A fitted model's guesses for real and hypothetical materials.

ML-DFT (r2SCAN) predicts that Ag1 P2 S6 Y1 in P-31c has a me* of 1.7 mₑ. ML-DFT (r2SCAN) gives a Ti3Sc electrode on Al2O3 (remark: a learned potential made the glass) a work of separation with slabs frozen at the interface geometry of 4.3 J/m². ML-hybrid DFT (HSE06) predicts that a (11-1)-oriented Ca1 Ge1 O4 surface in P-1 (from the bulk band edges) has an ionization potential (IP) of 7.3 eV. ML-DFT (r2SCAN) gives Ga2 Ta1 V5 in P-4m2 a predicted energy gap of 0.0 eV. ML-HSE06 + spin-orbit coupling gives In0.125Ga0.875As/In0.5625Al0.4375As on In0.75Al0.25P(001) (remark: this method failed a lab check) a conduction band offset Ec(In0.5625Al0.4375As) − Ec(In0.125Ga0.875As) of 0.3 eV. ML-DFT (r2SCAN) predicts that ZnCr2Se4 in Fd-3m has a static dielectric constant ε0 of 12. ML-r2SCAN+rVV10 gives amorphous Si46Al43Bi11 oxide (remark: a learned potential made the glass) a formation energy per atom (E_form) of -2.9 eV/atom. ML-DFT (r2SCAN) gives a (101)-oriented Ag1 Ga3 Sc2 surface in Fmmm a surface energy γ of 1.2 J/m². ML-r2SCAN+rVV10 gives a-Sb–Te–Se (32 at.% Sb, 40 at.% Te and 28 at.% Se) (remark: a learned potential made the glass) a Young's modulus E of 20 GPa. ML-DFT (r2SCAN) gives a (22-1)-oriented B6 Be1 Ge2 Sc6 Sn1 surface in P1 an E_vac − EF of 3.9 eV. ML-hybrid DFT (HSE06) gives a-SiTiScOx (Si:Ti:Sc = 50:36:14) (remark: a learned potential made the glass) a predicted band gap Eg including band-tail states of 4.5 eV. ML-DFT (r2SCAN) predicts that Bi2 Se4 Zn1 in I-42m has a me* of 0.3 mₑ.